ML-r2SCAN+rVV10 with HSE06 band edges gives a Sb_As center in Ba3As14 (P2_1/c, No. 14) (in the growth limit that most favours this defect) (remark: further charges may be stable) a formation energy with Fermi level in mid gap of 0.10 eV. ML-r2SCAN with HSE06 band edges gives a Tm_Ca center in CaS (Fm-3m, No. 225) (in the growth limit that most favours this defect) (remark: further charges may be stable) a formation energy with Fermi level in mid gap of -1.19 eV. an ML model of the study of a defect (r2SCAN, against HSE06's band edges) predicts that a vanadium substitutional on Bi in BiTaO4 (Pnna, No. 52) (remark: further charges may be stable) has a defect's formation energy in mid-gap, under the growth that favours it of 1.59 eV. ML-r2SCAN with HSE06 band edges gives a v_Si center in SrCa3Si2 (Pmc2_1, No. 26) (in the growth limit that most favours this defect) (remark: further charges may be stable) a formation energy with Fermi level in mid gap of 0.39 eV. ML-r2SCAN with HSE06 band edges gives a F_i center in RbMgF3 (Pm-3m, No. 221) (in the growth limit that most favours this defect) (remark: further charges may be stable) a formation energy with Fermi level in mid gap of 1.43 eV. an ML model of the study of a defect (r2SCAN, against HSE06's band edges, with one trapped carrier's self-interaction removed) predicts that a Si_Ti center in ZnTiO3 (R3c, No. 161) (remark: further charges may be stable) has a defect's formation energy in mid-gap, under the growth that favours it of 1.05 eV. ML-r2SCAN with HSE06 band edges gives Au on Zn's site in ZnS (F-43m) (in the growth that favours it most) (remark: further charges may be stable) a formation energy with Fermi level in mid gap of 0.78 eV. an ML model of the study of a defect (r2SCAN, against HSE06's band edges) predicts that a Pd_Sb center in LaW2SbO9 (C2/c, No. 15) (remark: further charges may be stable) has a defect's formation energy in mid-gap, under the growth that favours it of 1.90 eV. ML-r2SCAN with HSE06 band edges predicts that a H_i center in CaGeO3 (Pnma, No. 62) (in the growth limit that most favours this defect) (remark: further charges may be stable) has a formation energy with Fermi level in mid gap of 0.50 eV. an ML model of the study of a defect (r2SCAN, against HSE06's band edges) predicts that a Si_Ga center in Mg2GaSbN4 (Pmn2_1, No. 31) (remark: further charges may be stable) has a defect's formation energy in mid-gap, under the growth that favours it of 0.10 eV. ML-r2SCAN with HSE06 band edges predicts that Co on Sn's site in Cu2MgSnSe4 (I-4) (in the growth that favours it most) (remark: further charges may be stable) has a formation energy with Fermi level in mid gap of 1.07 eV. ML-r2SCAN with HSE06 band edges gives a N_O center in alpha-Bi2Mo3O12 (in the growth limit that most favours this defect) (remark: further charges may be stable) a formation energy with Fermi level in mid gap of 3.28 eV. ML-r2SCAN with HSE06 band edges gives a v_S center in spinel CdSc2S4 (in the growth limit that most favours this defect) (remark: further charges may be stable) a formation energy with Fermi level in mid gap of 0.57 eV. ML-r2SCAN with HSE06 band edges predicts that a Sb_O center in Ba4Hf3O10 (I4/mmm, No. 139) (in the growth limit that most favours this defect) (remark: further charges may be stable) has a formation energy with Fermi level in mid gap of 3.84 eV. ML-r2SCAN+rVV10 with HSE06 band edges gives a Ga_i center in BaAgScSe3 (P2_1/m, No. 11) (in the growth limit that most favours this defect) (remark: further charges may be stable) a formation energy with Fermi level in mid gap of 2.39 eV. ML-r2SCAN with HSE06 band edges gives an As_Si center in La2Si2O7 (C2/m, No. 12) (in the growth limit that most favours this defect) (remark: further charges may be stable) a formation energy with Fermi level in mid gap of 1.02 eV.